Estimates, from a fitted model

compound | ML-estimated ionization potential [eV]
N5Nb3 = 5.7
CsNaTe = 3.2
MoO5SnSr = 5.4
RbF0.05I0.95 = 6.5
Al6GaP7 = 6.3
PSbTe = 4.8
monoclinic Al2As3Na3 (#11) = 3.7
CCl3F6NSn = 9.3
Zn1.7Sn0.3N2 = 5.5
TiS0.67Se1.33 = 6.0
rhombohedral C0.9Ga1.1O3 (#167) = 8.0
Dy0.2Er0.8Br3 = 7.8
P4Sn3 = 5.1
IO = 7.1
ClCoO3P = 7.5